# A fitted model's guesses for real and hypothetical materials

ML-HSE predicts that the (110) facet of LiMgAlP$_2$ (lithium magnesium aluminum phosphide) (space group F$\bar{4}$3m) (from the bulk band edges) has an ionisation energy of 5.4 eV.
ML-r²SCAN gives the (110) facet of BeMoO$_4$ (beryllium molybdenum oxide) (space group F$\bar{4}$3m) (from the bulk band edges) an ionisation energy of 9.5 eV.
ML-r²SCAN+U+rVV10 predicts that CdI2-type CoBr$_2$ (0001) (from the bulk band edges) has an ionisation energy of 7.1 eV.
ML-HSE gives the (100) surface of BiYO3 (space group C2/c) (from the bulk band edges) an ionisation energy of 5.6 eV.
ML-HSE gives the (001) facet of TiW$_2$O$_6$ (titanium tungsten oxide) (space group Cmmm) (from the bulk band edges) an ionisation energy of 4.4 eV.
ML-HSE predicts that the (110) surface of SrZrO3 (space group Pm-3m) (from the bulk band edges) has an ionisation energy of 6.9 eV.
ML-HSE gives the (210) facet of Hf$_2$TiN$_4$ (hafnium titanium nitride) (space group Pnna) (from the bulk band edges) an ionisation energy of 5.0 eV.
ML-r²SCAN+rVV10 predicts that the (110) facet of HgAs$_2$ (mercury arsenide) (space group Pna2$_1$) (from the bulk band edges) has an ionisation energy of 4.8 eV.
ML-r²SCAN predicts that Sr(OH)Cl (11$\bar{2}$0) (space group P6$_3$mc) (from the bulk band edges) has an ionisation energy of 6.5 eV.
ML-r²SCAN gives a (101̄)-oriented GaSbW₂Se₅O₅ surface (space group P2₁/c) (from the bulk band edges) an ionisation energy of 6.0 eV.
ML-HSE gives the (0001) surface of BaBi2O6 (space group P-31m) (from the bulk band edges) an ionisation energy of 6.1 eV.
ML-HSE predicts that ZnNiP$_4$O$_{12}$ (201) (space group C2/c) (from the bulk band edges) has an ionisation energy of 10.2 eV.
ML-r²SCAN+rVV10 predicts that the (111) surface of CuZrSbO5 (space group P23) (from the bulk band edges) has an ionisation energy of 5.5 eV.
ML-r²SCAN+rVV10 predicts that ReSi$_3$P$_3$ (10$\bar{1}$) (space group Pm) (from the bulk band edges) has an ionisation energy of 5.2 eV.
ML-r²SCAN predicts that the (310) surface of SrLu2O4 (space group Fd-3m) (from the bulk band edges) has an ionisation energy of 4.6 eV.
ML-HSE predicts that the (100) facet of Sr$_2$ZnSb$_2$ (strontium zinc antimonide) (space group Cmc2$_1$) (from the bulk band edges) has an ionisation energy of 3.8 eV.
ML-r²SCAN predicts that the (20$\bar{1}$) facet of LaYS$_4$ (lanthanum yttrium sulfide) (space group P2$_1$) (from the bulk band edges) has an ionisation energy of 5.1 eV.
ML-r²SCAN gives the (0001) facet of BaSr$_3$Mn$_4$O$_{12}$ (barium strontium manganese oxide) (space group P$\bar{6}$m2) (from the bulk band edges) an ionisation energy of 4.7 eV.
ML-HSE gives CaZr(IO$_4$)$_2$ (101) (space group C2/m) (from the bulk band edges) an ionisation energy of 7.5 eV.
ML-HSE gives the (010) facet of Ba$_2$Ga$_2$O$_5$ (barium gallium oxide) (space group Pbca) (from the bulk band edges) an ionisation energy of 4.4 eV.
ML-r²SCAN predicts that the (023) facet of Ni$_2$Be$_7$O$_9$ (nickel beryllium oxide) (space group P$\bar{1}$) (from the bulk band edges) has an ionisation energy of 5.4 eV.
ML-r²SCAN+U gives the (110) surface of Bi2TmAlO6 (space group C2/c) (from the bulk band edges) (remark: 4f levels left out) an ionisation energy of 5.5 eV.
ML-r²SCAN predicts that chalcopyrite CdSiP$_2$ (101) (from the bulk band edges) has an ionisation energy of 5.0 eV.
ML-HSE predicts that the (001) surface of Bi4N2O11 (space group P-1) (from the bulk band edges) has an ionisation energy of 7.5 eV.